Hf2ZrNi9 [R-3m, #166] by ML-r2SCAN → bulk elastic modulus 197 GPa
CaLaAl5O10 [Pca21, #29] by ML-r2SCAN → bulk elastic modulus 108 GPa
CsGaGeO4 [P63] by ML-r2SCAN → bulk elastic modulus 57 GPa
In12H14N4O4Zn [Cmc21, #36] by ML-r2SCAN+rVV10 → bulk elastic modulus 37 GPa